ML-r2SCAN with HSE06's shift predicts that amorphous Ge61Co39 oxide (remark: a learned potential made the glass; this method failed a lab check) has an estimated Tauc gap of 4.28 eV.

ML-r2SCAN+rVV10 with HSE06 band edges predicts that single-layer ZrS₃ on a graphite electrode (remark: this method failed a lab check) has an electron barrier of 0.16 eV.

ML-DFT (r2SCAN) gives La₂Sc₁₆VFe₂Os (P2₁, no. 4) a bulk modulus of 57 GPa.

ML-hybrid DFT (HSE06) gives a-Si–Sb–Se–S (34 at.% Si, 13 at.% Sb, 8 at.% Se and 45 at.% S) (remark: a learned potential made the glass) an estimated gap without tail states of 2.55 eV.